Estimated by a model fitted to DFT

Calculations on the P_O substitutional defect directly beside Co at an interstitial site in A-type La2O3 with surrogate HSE06 yield a binding energy associated with P_O(+1) + Co_i(+2) → P_O–Co_i(+3) of 0.52 eV.

Calculations on aluminum on the gallium site paired with barium substituting for gallium in monoclinic Ga2O3 with estimated HSE06 yield a binding energy (Fermi level at the conduction band's bottom) of 0.11 eV.

Calculations on Cr on Si moving with a neighbouring V_Si in the 0 charge state in 3C-SiC with ML-HSE06 yield a migration barrier of 5.89 eV.

With surrogate HSE06, we obtain for Re on Ga's site next to Sb on Ga's site in wurtzite GaN a binding energy (positive if they attract) (Re_Ga(+1) + Sb_Ga(+2) → Re_Ga–Sb_Ga(+3)) of -0.73 eV.

With estimated HSE06, we obtain for Si on interstitial sites with charge +1 in GaAs (space group F-43m) (zinc-blende) a migration enthalpy of 0.86 eV.

Calculations on interstitial Pd atoms in the +2 charge state in AlAs (space group F-43m) (zinc-blende) with ML-r2SCAN yield a migration barrier of 0.71 eV.

Calculations on a complex of a single Zn vacancy and one Si atom in place of a host Ga atom at nearest-neighbour separation in InGaZnO4 (space group P2/m) (an ordered alloy) with estimated HSE06 yield a binding energy with pair and constituents neutral of 2.4 eV.

With ML-predicted HSE06, we obtain for the Ca_Hf-K_i complex in monoclinic HfO2 (space group P21/c) a binding energy with the Fermi level at the conduction band's bottom of 0.51 eV.

With ML-estimated HSE06, we obtain for one Mg atom in place of a host Si atom as a nearest neighbour of the Re-on-Si substitution in beta-Si3N4 (space group P63/m) (remark: shallow levels aren't counted) a ε(+1/0) − E_V of 0.64 eV.

With ML-HSE06, we obtain for the Ni_i defect with P on the Si sublattice as its nearest neighbour in silicon a binding energy (positive if they attract) (P_Si(+1) + Ni_i(0) → P_Si–Ni_i(+1)) of -0.08 eV.

Calculations on a nearest-neighbor pair of scandium substituting for germanium and nitrogen on the oxygen site in rutile GeO2 with ML-estimated HSE06 yield a binding energy with the Fermi level at the conduction band's bottom of -0.87 eV.

Calculations on the La_Zr-Li_i complex in monoclinic ZrO2 (space group P21/c) with ML-predicted HSE06 yield an energy gain upon La_Zr(-1) + Li_i(+1) → La_Zr–Li_i(0) of 0.34 eV.

Calculations on La on Al's site next to Li on Al's site in wurtzite AlN with surrogate HSE06 yield a binding energy evaluated at the conduction band's bottom of 0.27 eV.

With ML-HSE06, we obtain for P on In's site next to interstitial Ni in zinc-blende InP a complex binding energy with E_F at mid-gap of 0.33 eV.

Calculations on In on the Zn site paired with a Zn vacancy [-1] in ZnO (wurtzite) with estimated r2SCAN yield a migration barrier of 1.2 eV.

Calculations on Sr on Mg moving with a neighbouring V_Mg in the -2 charge state in MgO (rock-salt) with estimated r2SCAN yield a migration barrier of 2.53 eV.

With ML-predicted HSE06, we obtain for the Ga_In substitutional defect as a nearest neighbour of a single Se atom replacing O in bixbyite In2O3 (space group Ia-3) a binding energy for all-neutral constituents of 0.51 eV.

With ML-predicted HSE06, we obtain for a nearest-neighbor pair of an extra, interstitial oxygen atom and calcium replacing a hafnium atom in Hf0.5Zr0.5O2 in hafnia's polar orthorhombic form, with Hf and Zr in alternate (001) planes a binding energy in the neutral charge state of 1.46 eV.

Calculations on C on Hf's site next to Mg on Si's site in hafnon, HfSiO4 with ML-predicted HSE06 (remark: shallow levels aren't counted) yield a CBM-referenced depth of ε(-2/-4) of 1.66 eV.

Calculations on a complex of O at a site normally held by Sb and the Sb vacancy at nearest-neighbour separation in zinc-blende GaSb with estimated HSE06 yield a complex binding energy, O_Sb(+1) + v_Sb(+1) → O_Sb–v_Sb(+2) of 0.39 eV.

Calculations on a beryllium atom occupying a tungsten site paired with phosphorus at a selenium site in bulk 2H-WSe2 with surrogate HSE06 yield a binding energy (positive if they attract) (Fermi level at the valence band's top) of 0.79 eV.

Calculations on a nearest-neighbor pair of interstitial lithium and bismuth at a germanium site in zinc-blende SiGe (an ordered alloy) with ML-estimated HSE06 (remark: shallow levels aren't counted) yield a transition level above valence band (+2/0) of 0.88 eV.

With ML-HSE06, we obtain for Cu at a site normally held by Be in the first coordination shell of the N_i defect in alpha-BeO (remark: shallow levels aren't counted) a ε(+1/0) − E_V of 2.52 eV.

With estimated HSE06, we obtain for La atom at an interstitial site in charge state +3 in cubic BN a kinetic barrier to long-range diffusion of 3.09 eV.

Calculations on a complex of Al on the Mo site and a H_i interstitial in 2H-MoS2 (space group P63/mmc) with ML-estimated HSE06 yield a charge-conserving binding energy for Al_Mo(-2) + H_i(0) → Al_Mo–H_i(-2) of 1.51 eV.

With estimated HSE06, we obtain for a complex of a nitrogen dopant on an oxygen site and an interstitial vanadium atom in alpha-aluminum oxide (space group R-3c, rhombohedral) a binding energy (N_O⁻ + vanadiumᵢ²⁺ -> (N_O-vanadiumᵢ)⁺, energy cost of separating the pair) of 1.95 eV.

With ML-predicted HSE06, we obtain for interstitial Na next to interstitial O in α-quartz SiO2 a binding energy in the neutral charge state of 4.86 eV.

With ML-predicted DFT-r2SCAN, we obtain for vacancy-mediated vanadium diffusion on the cobalt sublattice in hcp cobalt a migration barrier of 0.78 eV.

With ML-predicted r2SCAN, we obtain for migration of interstitial Pd in YF3 (space group Pnma) (orthorhombic, charge +2) a migration barrier of 1.68 eV.

Calculations on O substituting for Sn in the first coordination shell of a single C atom replacing Sn in rutile SnO2 with ML-estimated HSE06 yield a pair binding energy at total charge +1 of 1.43 eV.

Calculations on Co atom at an interstitial site in the +2 charge state in ZnS (space group F-43m) (zinc-blende) with ML-r2SCAN yield a migration enthalpy of 0.53 eV.

With ML-predicted HSE06, we obtain for a complex of the Ni interstitial and N at a site normally held by O at nearest-neighbour separation in rutile TiO2 (remark: shallow levels aren't counted) a thermodynamic charge transition level (+8/+7) from the valence band of 0.12 eV.